Estimated by a model fitted to DFT

We ran ML-predicted r²SCAN+rVV10 on β-Co(110) on Pt(111) and found that its work of separation is 4.8 J/m².
When ZnCN$_2$(110) on KF(100) is calculated with ML-predicted r²SCAN+rVV10, the work of separation is 0.4 J/m².
We ran ML-predicted r²SCAN+rVV10 on TiGa$_3$(101) on Bi(01$\bar{1}$2) and found that its work of separation is 1.5 J/m².
When Sb(01$\bar{1}$5) on YNi$_2$(111) is calculated with ML-predicted r²SCAN+rVV10, the work of separation is 2.6 J/m².
When Pm-3m SrTl(111) on Fm-3m Ca(111) is calculated with ML-predicted r²SCAN+rVV10, the work of separation is 1.3 J/m².
When FePt(001) on Nb$_3$Sn(100) is calculated with ML-predicted r²SCAN+rVV10, the work of separation is 4.4 J/m².
We ran ML-predicted r²SCAN+rVV10 on P63/mmc Ho(10-10) on P4/n SrBr2(110) (remark: this method failed a lab check: work of separation) and found that its work of separation is 1 J/m².
When CrB(111) on TaSb$_2$(001) is calculated with ML-predicted r²SCAN+rVV10, the work of separation is 3.6 J/m².
We ran ML-predicted r²SCAN+rVV10 on scheelite-structured BaWO$_4$(001) with a Co(0001) overlayer (remark: this method failed a lab check: a work of adhesion's change between two substrates) and found that its work of separation is 0.8 J/m².
We ran ML-predicted r²SCAN+rVV10 on Zr-ended orthorhombic perovskite-structured SrZrO$_3$(101) with an Al(001) overlayer (remark: this method failed a lab check: a work of adhesion's change between two substrates) and found that its work of separation is 1.4 J/m².
We ran ML-predicted r²SCAN+rVV10 on Fd-3m LaNi2(111) on P3121 BeF2(10-10) (remark: this method failed a lab check: work of separation) and found that its work of separation is 1.2 J/m².
When Pm-3m MgPd(110) on Pm-3m TiRu(110) is calculated with ML-predicted r²SCAN+rVV10, the work of separation is 4 J/m².